Lu2MnO6W (R3) / ML-r2SCAN+U / mean electron effective mass: 5 m_e